Surrogate-model predictions

Task: estimate the ML-predicted r2SCAN+rVV10 result for Fm-3m LiI(100) on Fm-3m SrF2(111).
Answer: work of separation 0.4 J/m²

Task: estimate the ML-predicted r2SCAN+rVV10 result for NiAl (110) bonded to Ti-terminated Ti3AlC2 (0001) (312 MAX type) (remark: this method has passed no lab check, and failed one on pairs that react).
Answer: work of separation 4.1 J/m²

Q: What does ML-predicted r2SCAN+rVV10 give for Pnnm Zr2Se(010) on P21/m TaSe3(10-1)?
A: The work of separation is 2.8 J/m².

Task: estimate the ML-predicted r2SCAN+rVV10 result for P4/mbm Nb3B2(111) on P4/nmm LaOF(101) (remark: this method failed a lab check: work of separation).
Answer: work of separation 1.4 J/m²

Q: What does ML-predicted r2SCAN+rVV10 give for hexagonal Cd (10-10) on an orthorhombic InGaN2 (100) [wurtzite (11-20)] substrate (remark: this method failed a lab check: work of separation)?
A: The work of separation is 1.6 J/m².

Task: estimate the ML-predicted r2SCAN+rVV10 result for cubic ScAl3 (111) on a hexagonal TaGe2 (0001) substrate.
Answer: work of separation 3 J/m²

Task: estimate the ML-predicted r2SCAN+rVV10 result for Ni (111) bonded to C (110) (diamond structure) (remark: this method failed its lab check).
Answer: work of separation 4.6 J/m²

Q: What does ML-predicted r2SCAN+rVV10 give for hexagonal TiSe (10-10) on a cubic LaSb (100) substrate?
A: The work of separation is 0.8 J/m².

Q: What does ML-predicted r2SCAN+rVV10 give for cubic SrMg (111) on a cubic Ca (111) substrate?
A: The work of separation is 1.1 J/m².

Task: estimate the ML-predicted r2SCAN+rVV10 result for F-43m BeSe(110) on Fm-3m SrCl2(110).
Answer: work of separation 0.5 J/m²

Q: What does ML-predicted r2SCAN+rVV10 give for tetragonal SrHBr (001) on a monoclinic BaBiO3 (10-1) substrate?
A: The work of separation is 0.7 J/m².

Task: estimate the ML-predicted r2SCAN+rVV10 result for cubic CoGa (111) on a trigonal PdTe2 (0001) substrate.
Answer: work of separation 2.7 J/m²

Q: What does ML-predicted r2SCAN+rVV10 give for orthorhombic Ag2SeO4 (001) on a cubic CoCr2O4 (111) substrate?
A: The work of separation is 1.1 J/m².

Q: What does ML-predicted r2SCAN+rVV10 give for cubic Ca3PN (110) on a tetragonal Na4OI2 (001) substrate?
A: The work of separation is 0.2 J/m².

Task: estimate the ML-predicted r2SCAN+rVV10 result for hexagonal HfB2 (11-20) on a rhombohedral B6O (01-12) substrate (remark: this method failed a lab check: work of separation).
Answer: work of separation 4.1 J/m²

Task: estimate the ML-predicted r2SCAN+rVV10 result for tetragonal Nb5Se4 (110) on an orthorhombic Y4C5 (110) substrate.
Answer: work of separation 1.5 J/m²

Q: What does ML-predicted r2SCAN+rVV10 give for I-42d CuInSe2(101) on I4/mcm TlSe(100)?
A: The work of separation is 0.5 J/m².

Task: estimate the ML-predicted r2SCAN+rVV10 result for tetragonal K2MgH4 (001) on a rhombohedral NaHoS2 (10-14) substrate.
Answer: work of separation 0.6 J/m²

Q: What does ML-predicted r2SCAN+rVV10 give for R-3m Bi(01-12) on Fm-3m NaBr(100) (remark: this method failed a lab check: work of separation)?
A: The work of separation is 0.2 J/m².

Task: estimate the ML-predicted r2SCAN+rVV10 result for cubic Au (110) on a cubic ZnCr2O4 (100) substrate (remark: this method failed a lab check: work of separation).
Answer: work of separation 1.4 J/m²

Task: estimate the ML-predicted r2SCAN+rVV10 result for cubic Co (100) on a hexagonal V2AlC (10-10) substrate.
Answer: work of separation 2.7 J/m²

Q: What does ML-predicted r2SCAN+rVV10 give for orthorhombic LiB3O5 (100) on a cubic Li2Se (110) substrate?
A: The work of separation is 0.7 J/m².

Task: estimate the ML-predicted r2SCAN+rVV10 result for hexagonal MoP (10-10) on a trigonal Ag2F (10-10) substrate.
Answer: work of separation 1.4 J/m²

Task: estimate the ML-predicted r2SCAN+rVV10 result for tetragonal NiF2 (110) on a tetragonal AgGaSe2 (101) substrate.
Answer: work of separation 0.7 J/m²